{"compound": "(010)-oriented monoclinic Ti2CoSi2 surface", "space_group": "C2/m, monoclinic", "method": "ML-RPBE", "E_ads(N) from RPBE [eV]": -1.8}
{"compound": "orthorhombic Mg2O2(SeO3)", "space_group": "Aem2, orthorhombic", "method": "ML-r2SCAN+rVV10", "electron effective mass m* [m0]": 0.6}
{"compound": "glassy 71SiO2·16TiO2·13MgO", "method": "an ML model of a learned potential", "volumetric mass density [g/cm³]": 2.4}
{"compound": "monoclinic K2ZnSnTe3S", "space_group": "Cm, monoclinic", "method": "ML-HSE06", "heat of formation [eV atom⁻¹]": -0.8}
{"compound": "rhombohedral SrMg2Si4Zn", "space_group": "R-3m, rhombohedral", "method": "ML-r2SCAN", "shear modulus [GPa]": 35}
{"compound": "(21-30)-oriented hexagonal La3Ir2In4 surface", "space_group": "P-6, hexagonal", "method": "ML-r2SCAN", "workfunction [eV]": 3.3}
{"compound": "film of cubic PbTe(100) on tetragonal Ga2AsP(100) [zincblende (110)]", "method": "ML-r2SCAN+rVV10 with HSE06 band edges", "band offset VBM(PbTe) − VBM(Ga2AsP) [eV]": 0.0}
{"compound": "Sr2In6Sn5O21", "space_group": "P42212", "system": "temperature: 300", "method": "ML-r2SCAN", "κ_L (avg., isotopically pure, 300 K, r2SCAN-BTE) [W m⁻¹ K⁻¹]": 4}
{"compound": "(11-20)-oriented trigonal Ti5MnNi3Ru3 surface", "space_group": "P3m1, trigonal", "method": "ML-r2SCAN", "H2O adsorption energy (r2SCAN) [eV]": -1.0}
{"compound": "monoclinic Bi2Hf4S11", "space_group": "C2/c, monoclinic", "system": "neutral Bi-site vacancy, bismuth-rich environment", "method": "ML-r2SCAN", "E_form [eV]": 2.9}
{"compound": "La2CrGa3Co4", "space_group": "P-4m2", "method": "ML-r2SCAN", "plasma frequency [eV]": 2.0}
{"compound": "orthorhombic Ca6AuPt2", "space_group": "Immm, orthorhombic", "method": "ML-r2SCAN", "plasma frequency [eV]": 2.5}
{"compound": "Ir7Pt3", "space_group": "P63mc", "method": "ML-r2SCAN", "shear modulus [GPa]": 137}
{"compound": "W3MoC4", "space_group": "Imm2", "system": "Mo and W on each other's sites, charge: 0", "method": "ML-r2SCAN", "total energy change on exchanging the positions of two nearby atoms [eV]": 0.0}
{"compound": "(010)-oriented monoclinic Ba4Ho2Hf2O9 surface", "space_group": "C2/c, monoclinic", "method": "ML-r2SCAN", "surface energy σ [J/m^2]": 0.7}
{"compound": "rhombohedral Mn4CrFe2GeAs9", "space_group": "R-3m, rhombohedral", "method": "ML-r2SCAN", "heat of formation [eV atom⁻¹]": -0.2}